| Formula | Functional | Potential step due to the interface dipole [eV] |
|---|---|---|
| cubic TmMg(100)/cubic InP(110) junction | ML-r2SCAN+rVV10 | -1.44 |
| tetragonal BaSrTi₂O₆(110) [perovskite (100)]/cubic RbCaF₃(100) junction | ML-r2SCAN+rVV10 | 2.07 |
| Fm-3m KF(100) on Fm-3m CdF2(110) | ML-r2SCAN+rVV10 | -1.60 |
| rock-salt LiF(100)/hexagonal AlN(112̄0) junction, coincidence cell 2 | ML-r2SCAN+rVV10 | -2.08 |
| monoclinic Nb₂Se(001)/hexagonal ZnO(0001)A junction | ML-r2SCAN+rVV10 | -0.63 |
| P63/mmc PtSb(10-11) on Fm-3m LiI(100) | ML-r2SCAN+rVV10 | 0.68 |
| rhombohedral AlF₃(011̄2)/hexagonal Si₃N₄(101̄0) junction, coincidence cell 2 | ML-r2SCAN+rVV10 | 1.00 |
| I41md NbAs(001) on P3121 BaZnO2(0001), fit 2 | ML-r2SCAN+rVV10 | 1.75 |
| monoclinic Cu₂SnS₃(010)/tetragonal Ga₂AsP(001) [zincblende (100)] junction | ML-r2SCAN+rVV10 | 0.55 |
| C49 ZrSi₂(010)/kesterite Cu₂ZnGeTe₄(001) junction | ML-r2SCAN+rVV10 | -1.31 |
| orthorhombic RuB₂(001)/orthorhombic YCuS₂(100) junction, coincidence cell 2 | ML-r2SCAN+rVV10 | -1.13 |
| tetragonal ZrAl₃(001)/hexagonal CdSe(101̄0) junction | ML-r2SCAN+rVV10 | -0.46 |
| orthorhombic Ag₂BaSnSe₄(010)/tetragonal TeO₂(101) junction | ML-r2SCAN+rVV10 | 0.39 |
| brownmillerite-type Ca₂Al₂O₅(010)/rhombohedral KNdS₂(101̄4) junction | ML-r2SCAN+rVV10 | 0.58 |
| cubic CdTe(100)/chalcopyrite CaGeN₂(001) junction | ML-r2SCAN+rVV10 | 1.12 |
| hexagonal ScB₂(101̄1)/cubic SrTe(100) junction | ML-r2SCAN+rVV10 | 0.79 |
| c-BN(110)/tetragonal AlInP₂(112) [zincblende (110)] junction | ML-r2SCAN+rVV10 | 0.22 |
| rhombohedral Ti₂O₃(112̄0)/orthorhombic SrCaSn(001) junction | ML-r2SCAN+rVV10 | 0.97 |
| D03 LaMg₃(111)/orthorhombic PtF₄(110) junction, coincidence cell 3 | ML-r2SCAN+rVV10 | -4.54 |
| F-43m AlSb(111)B on P63/mmc K3As(0001), fit 2 | ML-r2SCAN+rVV10 | 2.81 |
| F-43m GaAs(110) on Fm-3m SnF3(111) | ML-r2SCAN+rVV10 | 0.24 |
| hexagonal TaSi₂(101̄0)/trigonal CaMg₂Sb₂(101̄1) junction | ML-r2SCAN+rVV10 | 0.47 |
| Fm-3m ZrO2(110) on P-31m CdAs2O6(10-10) | ML-r2SCAN+rVV10 | -2.15 |
| tetragonal Mn₂Au(110)/tetragonal Cu₂ZnSiTe₄(001) junction | ML-r2SCAN+rVV10 | 0.37 |